Values estimated by a neural network for materials that may not exist.

SrCu4Ni [F-43m] | ML-r²SCAN | reflectance (633 nm) 63 %
MgPd9In2 [P-1, triclinic] | ML-r²SCAN | reflectance (633 nm) 63 %
Ba2Au3CrSb4 [P-4m2, tetragonal] | ML-r²SCAN+rVV10 | reflectance (633 nm) 45 %
LiSe [Cmcm] | ML-r²SCAN+rVV10 | reflectance (633 nm) 57 %
Ba2Zn2SnAs4 [C2/m, monoclinic] | ML-r²SCAN+rVV10 | reflectance (633 nm) 40 %
Nb6Fe2Mo5 [I4/m, tetragonal] | ML-r²SCAN | reflectance (633 nm) 63 %
LaScAu10 [Pmmm, orthorhombic] | ML-r²SCAN | reflectance (633 nm) 58 %
CeNiGe3 [I4mm, tetragonal] | ML-r²SCAN | reflectance (633 nm) 59 %